# ML estimates for possibly hypothetical materials

| Compound | Symmetry | System | Method | Remark | Result |
|---|---|---|---|---|---|
| LaCuAgSn2 | I-4m2 | - | ML-r²SCAN | - | bulk modulus B_0 78 GPa |
| SrBi2Ta2O9 (SBT) | Cmc21 | Ta vacancy defect (v(Ta)) | ML-HSE | further charges may be stable | transition level ε(-/0) measured from the VBM 1.29 eV |
| a-Si0.36Hf0.35Ba0.29O1.71 | - | - | ML-r2SCAN+rVV10 | a learned potential made the glass | energy of formation from the elements -3.38 eV/atom |
| Ba2HfS4 (001) covered by PtSn2 (110) | - | - | ML-r2SCAN+rVV10 with HSE06 band edges | this method failed a lab check | n-type barrier height -0.15 eV |